Estimates for ideal, clean interfaces

Q: What does ML-r2SCAN+rVV10 give for a rhombohedral NaScO₂(10-14)/cubic Si(110) junction?
A: The work of separation W_sep is 0.91 J/m^2.

Task: estimate the ML-r2SCAN+rVV10 result for P63/mmc Cd(0001) on I41/amd Sn(110).
Answer: work of separation W_sep 0.96 J/m^2